monoclinic molybdenum oxytrichloride (P2₁/c) | ML-DFT-HSE06 | electronic permittivity 3.41
orthorhombic Na₅BiO₄ (Pmmn) | ML-DFT-r2SCAN | electronic permittivity by r2SCAN 3.14
KCu2P5Se10 (R3) | ML-DFT-r2SCAN | electronic permittivity 7.19
orthorhombic cesium selenate (Pnma) | ML-DFT-HSE06 | electronic permittivity 2.48